Machine-learning estimates, not calculations

c-In2O3, single Mn interstitial next to one Zn atom in place of a host In atom
functional: estimated HSE06
remark: shallow levels aren't counted
position of the +3/+2 level above the VBM: 0.78 eV

MoS2 [P63/mmc], Ni(i) in charge state +2, bulk 2H
functional: estimated HSE06
migration energy: 0.95 eV

rhombohedral LaAlO3, Ta at an Al site beside Cl replacing an O atom
functional: ML-estimated HSE06
charge-conserving binding energy for Cl_O(+1) + Ta_Al(+1) → Cl_O–Ta_Al(+2): -0.04 eV

diamond cubic Si [Fd-3m], Se occupying one Si site as a nearest neighbour of Pd on the Si sublattice
functional: ML-predicted HSE06
binding energy, neutral complex from neutral partners: 1.53 eV

polar orthorhombic HfO2, Mg on Hf's site next to Nb on Hf's site
functional: surrogate HSE06
binding energy (positive if they attract) (Mg_Hf(-2) + Nb_Hf(-3) → Mg_Hf–Nb_Hf(-5)): -0.72 eV

4H-SiC, first-neighbour pair formed by the Ge-on-Si substitution and the In_Si substitutional defect
functional: ML-HSE06
remark: shallow levels aren't counted
(0/-1) level measured from the valence band maximum: 0.38 eV

wurtzite GaN, Sn at a Ga site paired with an O interstitial
functional: estimated HSE06
remark: shallow levels aren't counted
ε(+1/-1) − E_V: 2.06 eV

wurtzite AlN, nearest-neighbor pair of an O interstitial and Ge in place of one Al atom
functional: estimated HSE06
remark: shallow levels aren't counted
location of ε(+1/-1) above the valence band edge: 2.54 eV

β-Si3N4, Al on Si's site next to K on Si's site
functional: estimated HSE06
remark: shallow levels aren't counted
thermodynamic 0/-1 level above the valence band: 1.4 eV

alpha-quartz SiO2 [P3221], Sn on Si's site next to interstitial vanadium (V, which isn't a vacancy)
functional: ML-hybrid DFT (HSE06)
binding energy (isolated defects minus complex) for Sn(Si) (q = 0) + vanadium(i) (q = +1) -> (Sn(Si)-vanadium(i)) (q = +1): 0.97 eV

alpha-Al2O3 [R-3c], single Mn atom replacing Al as a nearest neighbour of Mg at a site normally held by Al
functional: estimated HSE06
binding energy evaluated at the valence band's top: 0.29 eV

rutile TiO2, F_O-Mn_Ti pair
functional: estimated HSE06
binding energy (attraction positive) for F_O(+1) + Mn_Ti(-1) → F_O–Mn_Ti(0): 0.08 eV

cuprite Cu2O, interstitial F atom adjacent to one H atom in an interstitial position
functional: estimated HSE06
defect-pair binding energy for F_i(-1) + H_i(0) → F_i–H_i(-1): 0.39 eV

ZrO2 [P42/nmc], migration of interstitial Ag, tetragonal, charge +2
functional: ML-r2SCAN
activation energy for migration: 1.96 eV

Hf0.5Zr0.5O2 in hafnia's polar orthorhombic form, with Hf and Zr in alternate (001) planes, 1NN complex of substitutional B on the Hf site with La substituting for Hf
functional: surrogate HSE06
remark: shallow levels aren't counted
thermodynamic -2/-4 level above the valence band: 5.47 eV

β-Ga2O3 [C2/m], substitutional La on the Ga site and N at a site normally held by O on neighbouring sites
functional: ML-estimated HSE06
Fermi-level-dependent binding energy at mid-gap: -0.35 eV

zinc-blende ZnS [F-43m], nearest-neighbor pair of a Cu_i interstitial and an Y_Zn substitution
functional: ML-predicted HSE06
binding energy, neutral complex from neutral partners: 1.51 eV

MgO [Fm-3m], Y on Mg's site next to interstitial K
functional: ML-estimated HSE06
defect-pair binding energy for Y_Mg(0) + K_i(+1) → Y_Mg–K_i(+1): 0.07 eV

C [Fd-3m], Ca_C-H_i complex
functional: ML-HSE06
complex binding energy for total charge 0: 3.67 eV

2H-WS2 [P63/mmc], Re substituting for W in the first coordination shell of a single Ca atom replacing W
functional: ML-estimated HSE06
remark: shallow levels aren't counted
0/-1 level relative to the VBM: 0.21 eV

cubic Y2O3 [Ia-3], Ga_Y-Fe_i complex
functional: ML-HSE06
remark: shallow levels aren't counted
transition level below conduction band (-1/-2): 0.66 eV

zinc-blende CdTe, Br on Te's site next to Si on Cd's site
functional: ML-estimated HSE06
binding energy (positive if they attract) (between neutral defects): 0.6 eV

hexagonal La2O3, Ge on La's site next to I on O's site
functional: estimated HSE06
binding energy evaluated at the conduction band's bottom: 1.28 eV

YF3, interstitial B in charge state -1, orthorhombic
functional: ML-estimated r2SCAN
rate-limiting migration barrier: 1.06 eV